Rough figures, taken from calculations and perturbed at random

Compound, Symmetry, Case, Theory, Remark, Result
polar orthorhombic HfO2, -, N on O's site next to Ti on Hf's site, approximate HSE06, -, fixed-charge binding energy for N_O(-1) + Ti_Hf(0) → N_O–Ti_Hf(-1) 0.35 eV
wurtzite GaN, P63mc, substitutional As on the N sublattice beside As on the N site, approximate HSE06, -, energy released by the reaction As_N(0) + As_N(+1) → As_N–As_N(+1) 0.82 eV
4H-SiC, P63mc, Al on the Si sublattice immediately neighbouring the Si-on-C substitution, approximate HSE06, Al_Si–Si_C(+4) may not be converged, ε(+4/+1) referenced to the valence band edge 0.38 eV
β-Si3N4, -, Mg replacing a Si atom next to a H atom at an interstitial site, approximate HSE06, -, binding energy in the neutral charge state 4.64 eV
β-Ga2O3, -, Be on Ga's site next to In on Ga's site, approximate HSE06, -, complex binding energy with E_F at mid-gap 0.38 eV
C, Fd-3m, "N on C moving with a neighbouring V_C in the -1 charge state, diamond-cubic, unpaired electrons: 2", approximate HSE06, "If the spin changes on the way, to 0 unpaired electrons, the barrier in r2SCAN could be as low as 5.76 eV; If the spin changes on the way, to 0 unpaired electrons, the barrier in HSE06 could be as low as 6.05 eV, or lower if opposite spins part", long-range migration barrier (in all three dimensions) 6.48 eV
alpha-Al2O3, -, single Si atom replacing Al paired with Si occupying one Al site at nearest-neighbour distance, approximate HSE06, -, E_B (neutral) 2.48 eV
w-AlN, -, B-on-Al substitution immediately neighbouring a single N vacancy, approximate HSE06, B_Al–v_N(-3) can rearrange into a lower defect; B_Al–v_N can rearrange into a lower defect, -1/-3 charge-state transition energy above the VBM 5.78 eV
monoclinic ZrO2, -, single C atom replacing O immediately neighbouring an interstitial F atom, approximate HSE06, C_O–F_i(+3) can rearrange into a lower defect; C_O–F_i can rearrange into a lower defect; the host may rearrange around C_O(+4); F_i can rearrange into a lower defect, binding energy (positive if they attract) (C_O(+4) + F_i(-1) → C_O–F_i(+3)) 2.06 eV